Approximate values from a learned model for known or invented materials (not first-principles results):

- Si2 Sr2 Zn1 (C2/m): ML-PBEsol bulk modulus B 48.8 GPa
- Cu1 H1 O4 V1 (R-3): ML-r2SCAN average electron effective mass 14.8 m₀
- As1 Bi4 O16 Sb3 (Pc): ML-r2SCAN high-frequency relative permittivity 5.39
- O6 U1 W1 (P4): ML-r²SCAN+U bulk modulus B 55 GPa
- double perovskite Sr2GdSbO6, F in an interstitial position (F_i): an ML model of the study of a defect (r²SCAN, against HSE06's band edges) (remark: further charges may be stable) energy of formation of the defect with the Fermi energy at the gap centre, in the growth limit that favours it 1.55 eV
- In0.875Ga0.125As/In0.4375Ga0.5625As0.8125P0.1875 on GaAs(001): ML-HSE06 with spin–orbit coupling (remark: this method failed a lab check) band offset VBM(In0.875Ga0.125As) − VBM(In0.4375Ga0.5625As0.8125P0.1875) 0.24 eV
- Cs1 I6 K3 Mg1 (P2_1/m): ML-r2SCAN hole effective mass 3.01 m₀
- BiTeAs7Se10S (P63/mmc), As vacancy: ML-r²SCAN+rVV10 with HSE06 band edges (remark: further charges may be stable) (0/-) acceptor level above the valence band 0.21 eV
- La0.9Al0.1O1.5–1L-WSe2 interface: ML-r²SCAN with hybrid band edges (remark: a learned potential made the glass; this method failed a lab check) conduction band offset (La0.9Al0.1O1.5 relative to WSe2) 3.10 eV
- Au1 Ca1 Fe4 Ti64 (P4mm): ML-r2SCAN bulk resistivity at room temperature 135 μΩ-cm
- Cr10N9 (R3m), Cr and N on each other's sites, charge: 0: ML-r2SCAN formation energy of a close antisite pair 7.05 eV
- ScZr2Cd (P42/mmc), (201) surface: ML-PBEsol workfunction 3.66 eV
- Ti2Cd4InO6 (P3m1): ML-HSE06 estimated energy gap 0.00 eV
- CaTa2O6 (P-3), (10-11) surface: ML-RPBE carbon adsorption energy calculated with the RPBE functional 4.79 eV
- Sc4TiO8 (P1): ML-r2SCAN r2SCAN electronic dielectric constant 4.62
- ZrO2–Fe3Ti interface: ML-r2SCAN (remark: a learned potential made the glass; this method failed a lab check) WF_eff 4.00 eV
- SiGe (Ge fraction 0.90625)/SiGe (Ge fraction 0.53125) heterostructure on a (001) Ge substrate: ML-HSE06 with spin–orbit coupling (remark: this method failed a lab check) band offset CBM(Si0.46875Ge0.53125) − CBM(Si0.09375Ge0.90625) -0.33 eV
- amorphous Si9Te53Se38: ML-r²SCAN+rVV10 (remark: a learned potential made the glass) tensile modulus 16.2 GPa
- O14 V2 W3 (R-3m): ML-r²SCAN+rVV10 estimated energy gap 1.52 eV
- Am1 Br5 O5 Rb1 W2 (C2): ML-r2SCAN average electron effective mass 5.7 m₀
- I6 Pb1 Rb4 (R-3c): ML-r²SCAN+rVV10 E_f -1.45 eV/atom
- NiAl (110)/ZnAl2O4 (001) (spinel structure): ML-r²SCAN+rVV10 (remark: this method failed a lab check) interfacial cleavage energy 0.91 J m-2
- Hf24 In12 Ir10 Pd9 Pt5 (P2_1/m): ML-r2SCAN plasma frequency 2.05 eV
- Ag2 Nb2 S6 Te3 Ti1 (Pmma): ML-r²SCAN+rVV10 (remark: without LO-TO splitting) highest-frequency Γ mode without LO–TO splitting 423 cm^-1
- post-perovskite CaRhO3(001): ML-BEEF-vdW, on RPBE's structures O adsorption energy (BEEF-vdW) 1.77 eV
- Sc4Au3Al (R-3m): ML-r²SCAN+rVV10 bulk modulus B 109 GPa
- RuAl (110)/CaZrO3 (001) (orthorhombic perovskite structure): ML-r²SCAN+rVV10 with HSE06 band edges Schottky barrier to the conduction band 1.88 eV
- Bi8 Cs2 Se13 (P2_1/m): ML-r²SCAN+rVV10 estimated energy gap 1.00 eV
- ErBi on AlGaN2 (10-10): ML-r²SCAN with HSE06 band edges (remark: this method failed a lab check; 4f levels left out) Schottky barrier to the conduction band 1.59 eV
- HfIn2GaCl7F6 (R-3m): ML-r2SCAN bulk modulus B 20.0 GPa
- Ag (111)/LiNbO3 (11−20) (lithium niobate structure): ML-r²SCAN+rVV10 with HSE06 band edges Schottky barrier to the conduction band 0.77 eV
- Ca1 In1 Pd15 Y3 (P4/mmm): ML-r2SCAN estimated energy gap 0.00 eV